Ge0.9375Sn0.0625/Si0.375Ge0.625 on GaAs0.875Sb0.125(001) was studied in ML-HSE06 + SOC (remark: this method failed a lab check), where its electron barrier from the first layer into the second equals -0.08 eV.
an InGaAs (In content 43.75%)/GaAsP (P content 75%) heterostructure grown on GaAs(001) was studied in ML-HSE06 + SOC (remark: this method failed a lab check), where its electron barrier from the first layer into the second equals 0.48 eV.
a SiGe (Ge content 65.625%)/SiGe (Ge content 18.75%) heterostructure grown on Si₀.₇₅Ge₀.₂₅(001) was studied in ML-HSE06 + SOC (remark: this method failed a lab check), where its electron barrier from the first layer into the second equals -0.24 eV.
an Al₀.₂₅Ga₀.₇₅As₀.₅₆₂₅Sb₀.₄₃₇₅/Al₀.₀₆₂₅Ga₀.₉₃₇₅As₀.₇₅P₀.₂₅ heterostructure grown on InP(001) was studied in ML-HSE06 + SOC (remark: this method failed a lab check), where its electron barrier from the first layer into the second equals -0.26 eV.
an In₀.₁₂₅Ga₀.₈₇₅As₀.₈₁₂₅P₀.₁₈₇₅/AlGaAs (Al content 93.75%) heterostructure grown on GaAs(001) was studied in ML-HSE06 + SOC (remark: this method failed a lab check), where its electron barrier from the first layer into the second equals 0.17 eV.
an InGaAs (In content 6.25%)/In₀.₅Al₀.₂₅Ga₀.₂₅P heterostructure grown on AlAs₀.₀₆₂₅Sb₀.₉₃₇₅(001) was studied in ML-HSE06 + SOC (remark: this method failed a lab check), where its electron barrier from the first layer into the second equals 0.57 eV.
a Ge/SiSn (Sn content 6.25%) heterostructure grown on Si₀.₂₅Ge₀.₇₅(001) was studied in ML-HSE06 + SOC (remark: this method failed a lab check), where its electron barrier from the first layer into the second equals -0.60 eV.
Within ML-HSE06 + SOC, Al0.125Ga0.875N/In0.1875Ga0.8125N on GaN(10−10) (remark: this method failed a lab check) is found to have an electron barrier from the first layer into the second of -0.60 eV.
Si0.4375Ge0.5625/Si0.5625Ge0.4375 on InP(001) was studied in ML-HSE06 + SOC (remark: this method failed a lab check), where its electron barrier from the first layer into the second equals -0.06 eV.
an InGaAs (In content 93.75%)/InGaSb (In content 12.5%) heterostructure grown on In₀.₂₅Al₀.₇₅As(001) was studied in ML-HSE06 + SOC (remark: this method failed a lab check), where its electron barrier from the first layer into the second equals 0.84 eV.
a SiGe (Ge content 21.875%)/SiGe (Ge content 12.5%) heterostructure grown on Ge₀.₉Sn₀.₁(001) was studied in ML-HSE06 + SOC (remark: this method failed a lab check), where its electron barrier from the first layer into the second equals -0.07 eV.
an InGaAs (In content 37.5%)/InAsP (P content 87.5%) heterostructure grown on GaAs₀.₈₇₅P₀.₁₂₅(110) was studied in ML-HSE06 + SOC (remark: this method failed a lab check), where its electron barrier from the first layer into the second equals 0.04 eV.
InP/In0.4375Ga0.5625As on In0.375Al0.625As(001) was studied in ML-HSE06 + SOC (remark: this method failed a lab check), where its electron barrier from the first layer into the second equals -0.26 eV.
an Al₀.₁₂₅Ga₀.₈₇₅As₀.₅₆₂₅P₀.₄₃₇₅/AlGaAs (Al content 68.75%) heterostructure grown on GaAs(001) was studied in ML-HSE06 + SOC (remark: this method failed a lab check), where its electron barrier from the first layer into the second equals -0.01 eV.
an AlAsSb (Sb content 87.5%)/AlSb heterostructure grown on GaSb(110) was studied in ML-HSE06 + SOC (remark: this method failed a lab check), where its electron barrier from the first layer into the second equals 0.00 eV.
Within ML-HSE06 + SOC, In0.4375Ga0.5625Sb/In0.25Al0.625Ga0.125Sb on CdSe(001) (remark: this method failed a lab check) is found to have an electron barrier from the first layer into the second of 0.51 eV.